Surrogate-model predictions

[ML-predicted r²SCAN+rVV10] lithium peroxide (10-10)/antimony selenide (100) interface: W_sep = 0.25 J/m2
[ML-predicted r²SCAN+rVV10] NbIr3(110)/BaPdS2(110) interface (remark: this method failed a lab check: work of separation): W_sep = 2.09 J/m2
[ML-predicted r²SCAN+rVV10] DyNiSb(110)/copper niobium selenide (110) interface: W_sep = 1.39 J/m2
[ML-predicted r²SCAN+rVV10] ditungsten boride (101)/LaRu2(110) interface: W_sep = 5.59 J/m2
[ML-predicted r²SCAN+rVV10] thulium(10-11)/niobium(110) interface: W_sep = 3.03 J/m2
[ML-predicted r²SCAN+rVV10] dizirconium silicide (211)/molybdenum phosphide (10-11) interface: W_sep = 3.68 J/m2
[ML-predicted r²SCAN+rVV10] zirconium trisulfide (001)/cubic zirconia(110) interface: W_sep = 0.63 J/m2
[ML-predicted r²SCAN+rVV10] scandium tantalate (010)/trigonal germanium dioxide (01-11) interface: W_sep = 1.19 J/m2
[ML-predicted r²SCAN+rVV10] ScPd3(100)/Ag3Sn(100) interface: W_sep = 2.67 J/m2
[ML-predicted r²SCAN+rVV10] zinc metavanadate (10-1)/gold(I) iodide (001) interface: W_sep = 0.22 J/m2
[ML-predicted r²SCAN+rVV10] TaNi2(110)/indium(101) interface: W_sep = 2.55 J/m2
[ML-predicted r²SCAN+rVV10] ruthenium aluminide (110) on a Zr-terminated zirconium tin carbide (0001) substrate (remark: this method has passed no lab check, and failed one on pairs that react): W_sep = 4.54 J/m2